Wherever a method is named below, the value is a machine-learned estimate of what it would give, not a calculation or measurement. Some random noise has been added.

Entry for a cluster of two Zn substituted next to a vacancy in silicon after capturing F at an interstitial site: ML-predicted HSE06 capture energy (drop in energy on adding one neutral interstitial to the neutral cluster) = 2.8 eV.
The short answer is that the ML-predicted r2SCAN work of separation (relaxed, with the impurity staying on whichever surface gives the lower energy) for the Ag(001)/Ti-ended Mn5Si3-type Ti5Si3(0001) interface after the addition of Al at 1/2 monolayer coverage (remark: not checked against measurements) is 2.0 J/m².
Entry for SrMoO3(110) (cubic perovskite structure) covered first with B at an areal density of 5.3 nm^-2 and then with Ag(001) (remark: this method has passed no lab check, and failed one on pairs that react): ML-predicted r2SCAN+rVV10 relaxed work of separation = about 1.5 J/m2.
Checked the ML-predicted HSE06 defect-defect binding energy for a complex of Ga at a site normally held by Si and one Al atom in an interstitial position at nearest-neighbour separation in SiGe, ordered as zinc blende (the real alloy is random) (remark: all defects neutral) and got about 1.7 eV.
Applied to GdSi2 on Si(110) with an extra Na atom between lattice sites at the interface (remark: an idealized interface), ML-predicted r2SCAN gives the segregation energy as -1.6 eV.
ML-predicted r2SCAN relaxed separation work for the interface between Pt3Sn(111) and V-ended VB2(0001) (aluminium diboride structure) containing N impurities at 3.0e14 cm⁻² (remark: not checked against measurements): 2.8 J/m².
Q: What is the ML-predicted r2SCAN segregation energy per atom (most stable interface position minus a position inside the semiconductor) for interstitial Al sitting between the Re film and the Si(111) surface (remark: an idealized interface)? A: -1.17 eV.
Checked the ML-predicted HSE06 neutral-pair binding energy (positive when the pair is more stable than its separate neutral parts) for the O-on-Si substitution and the Bi_Si substitutional defect side by side in SiGe (F-43m) and got 0.7 eV.
If ML-predicted r2SCAN is used for the In_Si substitutional defect located at the SiGe(110)/PdSi boundary (remark: an idealized interface), the resulting segregation energy is -1.4 eV.
For reference, the ML-predicted HSE06 pair binding strength (energy by which the neutral pair lies below its separate neutral constituents) for Ba substituting for Te paired with the Fe_Te substitutional defect at nearest-neighbour distance in monolayer MoTe2 is 0.7 eV.
For an interface holding S at a coverage of 0.44 ML between W(110) and Mo-ended Mo2B(001) (CuAl2 structure) (remark: not checked against measurements), ML-predicted r2SCAN gives the work of separation (relaxed separated slabs minus the joined interface, per unit area, with the impurity on its preferred side) as about 1.7 J/m².
Here the segregation energy (final minus initial energy as the dopant leaves the semiconductor interior for the best interface site) for ErSi on SiGe(001) with one Ni atom in an interstitial position at the interface (remark: an idealized interface) is given by ML-predicted r2SCAN as about -1.5 eV.
We consider Bi(0001) on zircon-type ZrSiO4(101) with B at a coverage of 1.25 ML between them (remark: this method failed a lab check: a work of adhesion's change between two substrates), for which the ML-predicted r2SCAN+rVV10 relaxed film-substrate work of separation is about 1.0 J/m2.
For a system consisting of germanium containing one Cl atom in an interstitial position attached to the Ga4V cluster, the ML-predicted HSE06 sequential binding energy (energy with which the preformed neutral cluster holds one further neutral interstitial) is 5.3 eV.
